Compound & Space group & System & Method & Remark & Result \\
\hline
Li4Pu3S8Y & R-3m & - & ML-r2SCAN+rVV10 & without LO-TO splitting & top zone-centre optical mode 333 cm^-1 \\
interface between HfH2 and ZnS (001) & - & - & ML-DFT-r2SCAN & - & γ_int 0.1 J/m^2 \\
CdZnSi2As4 & I-4 & interstitial H & an ML model of the study of a defect (r2SCAN+rVV10, against HSE06's band edges) & further charges may be stable & mid-gap defect formation energy in the most favourable chemical-potential limit 1.8 eV \\
(11-20) MgPPt2 surface & P6222 & - & ML-DFT-r2SCAN & - & surface energy 1.2 J/m^2 \\
Bi2Nb3Rh6 & P63/mcm & - & ML-DFT-r2SCAN & without LO-TO splitting & top zone-centre optical mode 238 cm^-1 \\
AlB2Rh5Zr2 & P4/mbm & - & ML-DFT-r2SCAN & - & bulk elastic modulus 231 GPa \\
Hf3Ni on amorphous ZrO2 & - & - & ML-DFT-r2SCAN & a learned potential made the glass; this method failed a lab check & effective metal work function 3.7 eV \\
amorphous Al2O3–La2O3–MgO–SiO2 (63.7 mol% Al2O3, 13.3 mol% La2O3, 15.9 mol% MgO, 7.1 mol% SiO2) & - & - & an ML model of a learned potential & - & ρ_mass 3.6 g/cm3 \\
Mg2MnGeS4 & Pmn21 & (110) surface, from the bulk band edges & ML-DFT-r2SCAN & - & ionization potential (IP) 5.6 eV \\
Cd2Na2Sr & I4/mmm & neutral missing Sr atom, Sr-rich limit & ML-DFT-r2SCAN & - & E_f 1.5 eV \\
interface between NiB and Si (001), with Ga segregated at the interface & - & - & ML-DFT-r2SCAN & - & γ_int 0.6 J/m^2 \\
Ba-doped Rh at 750 K & - & - & ML-DFT-r2SCAN & - & free energy of grain boundary segregation -2.1 eV \\
CsO12P4Tb & P1 & - & ML-DFT-r2SCAN & - & electron effective mass m* 0.5 m_e \\
La3Sc5AlGaNi & C2/m & - & ML-DFT-r2SCAN & - & Drude plasma frequency 1.9 eV \\
Ba4Cu2Ni3O9 & P-1 & - & ML-r2SCAN+U & - & bulk elastic modulus 91 GPa \\
AlITe & Pnma & Mg on the Al site & an ML model of the study of a defect (r2SCAN+rVV10, against HSE06's band edges, with one trapped carrier's self-interaction removed) & further charges may be stable & mid-gap defect formation energy in the most favourable chemical-potential limit 0.6 eV \\
(0 0 1) GeInPd5 surface & P4/mmm & - & ML-DFT-r2SCAN & - & ΔE_ads(NH3) at the r²SCAN level -0.7 eV \\
(0 1 1) NbOP3Sr3 surface & Pnma & from the bulk band edges & ML-DFT-HSE06 & - & ionization potential (IP) 4.1 eV \\
(1 0 0) CoCu3Y4 surface & Pmm2 & - & ML-DFT-PBEsol & - & surface energy 1.2 J/m^2 \\
Ca9LuPa2Si12 & Pmm2 & - & ML-DFT-r2SCAN & - & shear elastic modulus 47 GPa \\
interface between RhTe2 and 6H-SiC (0001) & - & - & ML-r2SCAN with HSE06 band edges & this method failed a lab check & n-SBH 0.9 eV \\
ZnBiCrTcO6 & P21 & - & ML-r2SCAN+U & - & predicted band gap 1.2 eV \\
LiRaCuF6 & P312 & - & ML-DFT-HSE06 & - & predicted band gap 4.0 eV \\
Ru(0001) on MgO(110) (rock salt structure) & - & - & ML-r2SCAN+rVV10 & this method failed a lab check & ideal work of separation 2.2 J/m^2 \\